ScHfC2N5 (P-1) by ML-HSE06 => estimated bandgap 3.1 eV
CuGaAl2O5 (P3m1), interstitial Al by ML-DD-RSH-CAM (remark: further charges may be stable) => acceptor ionization energy (0/1-) 4.3 eV
CuCo (Pm-3m), (100) surface by ML-r²SCAN => γ_surf 2.1 J m⁻²
LuSbO4 (I41/amd), Sb on Lu's site by ML-DD-RSH-CAM (remark: further charges may be stable) => (1+/0) thermodynamic transition level above the valence band edge 3.1 eV
BaO₄Si₂ (P6₃) by ML-r²SCANh => electronic dielectric constant 2.9
amorphous Al₀.₅₃Y₀.₄₇O₁.₀₇₂N₀.₂₈₅ by ML-r²SCAN+rVV10 (remark: a learned potential made the glass) => energy of formation -3.1 eV atom⁻¹
amorphous In65Mg22Ni13 oxide by ML-r²SCAN (remark: a learned potential made the glass) => ε_s 15
Hf3SnC2 (P63/mmc), Sn and Hf on each other's sites, charge: 0 by ML-r²SCAN => swap energy ΔE_swap for two nearby atoms 5.3 eV